ML estimates for possibly hypothetical materials (not first-principles results).

ML-r2SCAN+rVV10 predicts that InO(OH) (2L) (remark: this method failed a lab check) has a work of separation of 0.686 J/m².
ML-r2SCAN+rVV10 predicts that P63/mmc Ti2AlN(0001) on P-6c2 BaTiSi3O9(0001) (remark: this method failed a lab check) has a work of separation of 3.29 J/m².
ML-G0W0 with spin-orbit coupling gives ZnBeS₂ in P-4m2 an estimated band gap of 4.62 eV.
ML-r2SCAN with HSE06 band edges predicts that a Hᵢ center in zinc aluminate (ZnAl₂O₄) in Fd-3m (in the growth limit that most favours this defect) (remark: further charges may be stable) has a formation energy with Fermi level in mid gap of 1.88 eV.
ML-r²SCAN gives the (01-12) face of BaCd(CO₃)₂ in R-3 a surface energy of 0.50 J/m².
ML-r²SCAN gives CdBe7Se8 in F-43m a static dielectric constant of 8.2.
ML-HSE06 predicts that a Mg_Cu center in copper scandium oxide (CuScO₂) in P6₃/mmc (remark: further charges may be stable) has a transition level above valence band (0/-1) of 2.82 eV.
ML-r²SCAN gives Ta3Pt on amorphous HfO2 (remark: a learned potential made the glass; this method failed a lab check) an effective work function of 3.80 eV.